Surrogate-model predictions

ML-predicted r2SCAN+rVV10 predicts that I4/mcm V5Si3(100) on P63/mmc LiO(10-12) (remark: this method failed a lab check: work of separation) has an interfacial work of separation of 6.44 J/m².
ML-predicted r2SCAN+rVV10 gives tetragonal NbP(001)/fcc Al(100) an interfacial work of separation of 3.52 J/m².
ML-predicted r2SCAN+rVV10 predicts that cubic Nb₃Pt(100)/orthorhombic NiGe(011) has an interfacial work of separation of 3.93 J/m².
ML-predicted r2SCAN+rVV10 gives hexagonal TaS₂(0001)/L12 ScRh₃(111) an interfacial work of separation of 2.61 J/m².